crystal & theory & result \\
\hline
orthorhombic Ag$_{2}$SiO$_{3}$(001)/cubic TiPtGe(110) stack & ML-r2SCAN+rVV10 with HSE06 band edges & hole barrier from Ag$_{2}$SiO$_{3}$ into TiPtGe -1.32 eV \\
orthorhombic Sb$_{2}$Se$_{3}$(100)/cubic In$_{2}$O$_{3}$(110) stack & ML-r2SCAN+rVV10 with HSE06 band edges & hole barrier from Sb$_{2}$Se$_{3}$ into In$_{2}$O$_{3}$ 2.02 eV \\
Pca21 Bi2MoO6(120) on Fm-3m Rb2S(110) & ML-r2SCAN+rVV10 with HSE06 band edges & hole barrier from Bi$_{2}$MoO$_{6}$ into Rb$_{2}$S -1.52 eV \\
orthorhombic BiNbO$_{4}$(010)/rhombohedral Al$_{2}$O$_{3}$(11$\bar{2}$3) stack & ML-r2SCAN+rVV10 with HSE06 band edges & hole barrier from BiNbO$_{4}$ into Al$_{2}$O$_{3}$ 0.23 eV \\
cubic Ge(100)/rhombohedral KLaTe$_{2}$(01$\bar{1}$2) stack & ML-r2SCAN+rVV10 with HSE06 band edges & hole barrier from Ge into KLaTe$_{2}$ 1.20 eV \\
monoclinic Al$_{2}$O$_{3}$(100)/monoclinic Ca$_{3}$WO$_{6}$(001) stack & ML-r2SCAN+rVV10 with HSE06 band edges & hole barrier from Al$_{2}$O$_{3}$ into Ca$_{3}$WO$_{6}$ 0.02 eV \\
P4mm PbTiO3(100) on Fd-3m C(110) & ML-r2SCAN+rVV10 with HSE06 band edges & hole barrier from PbTiO$_{3}$ into C -0.40 eV \\
Fm-3m SrO(100) on I-42d AgGaS2(110) & ML-r2SCAN+rVV10 with HSE06 band edges & hole barrier from SrO into AgGaS$_{2}$ -0.62 eV \\
tetragonal HgI$_{2}$(001)/orthorhombic La$_{4}$O$_{4}$Se$_{3}$(100) stack & ML-r2SCAN+rVV10 with HSE06 band edges & hole barrier from HgI$_{2}$ into La$_{4}$O$_{4}$Se$_{3}$ -1.08 eV \\
tetragonal Cu$_{2}$HgSiTe$_{4}$(001)/tetragonal ZnF$_{2}$(100) stack & ML-r2SCAN+rVV10 with HSE06 band edges & hole barrier from Cu$_{2}$HgSiTe$_{4}$ into ZnF$_{2}$ 5.31 eV \\
monoclinic ZrS$_{3}$(001)/tetragonal CuGaSe$_{2}$(110) stack & ML-r2SCAN+rVV10 with HSE06 band edges & hole barrier from ZrS$_{3}$ into CuGaSe$_{2}$ -1.19 eV \\
tetragonal LaOBr(001)/cubic AlSb(110) stack & ML-r2SCAN+rVV10 with HSE06 band edges & hole barrier from LaOBr into AlSb -2.86 eV \\
rhombohedral RhF$_{3}$(0001)/rhombohedral MoS$_{2}$(0001) stack & ML-r2SCAN+rVV10 with HSE06 band edges & hole barrier from RhF$_{3}$ into MoS$_{2}$ -1.07 eV \\
Fd-3m Si(111) on F-43m GaAs(111)B & ML-r2SCAN+rVV10 with HSE06 band edges & hole barrier from Si into GaAs -0.09 eV \\
cubic Rb$_{2}$O(110)/cubic MgSe$_{2}$(110) stack & ML-r2SCAN+rVV10 with HSE06 band edges & hole barrier from Rb$_{2}$O into MgSe$_{2}$ 0.96 eV \\
F-43m GaAs(100) on I4/mmm SrO2(001) & ML-r2SCAN+rVV10 with HSE06 band edges & hole barrier from GaAs into SrO$_{2}$ 2.14 eV \\